## MgLiBr5 (space group C2/c, no. 15), Li–Mg antisite pair, charge: 0
ML-DFT (r2SCAN) results
antisite pair formation energy (nearby sites): 0.33 eV